Estimates, from a fitted model

# ML-estimated high-frequency dielectric constant; ML-estimated band gap E_g [electronvolts]; ML-estimated enthalpy of formation [eV/atom]; ML-estimated indentation hardness [GPa]
Ca2VBrO4 [Pbcm]: 3.54 3.3 -2.9 3.51
NbRbS2: 10.3 1.3 -1.4 3.79
cubic Na0.94Li0.06I [Fm-3m, cubic]: 3.08 5.7 -1.5 0.184
BeSiP2 [I-42d]: 8.5 2.0 -0.50 12.6
Pb0.84Gd0.16Se: 17.6 0.52 -0.77 0.79
SrLiAlN2: 4.76 3.3 -1.1 9.2
GdNiSb: 16.8 0.24 -1.0 4.86
Rb2HgS2: 3.69 3.1 -1.0 0.72
Cd0.82Cu0.18O: 5.5 2.0 -1.2 4.45
Cs3GaN2: 4.82 1.5 -0.26 1.82
ordered Ca0.5Sr0.5Pr2O4: 4.21 4.7 -3.5 6.9
PtP2O6: 2.98 3.1 -1.9 6.3
Nb2NiS5: 22.7 0.28 -1.0 4.01
GePdSe4: 11.0 1.2 -0.31 1.58
K3MnAs15: 8.7 1.1 -0.24 2.00
Y3Ta4I3O13: 5.0 2.7 -3.0 5.9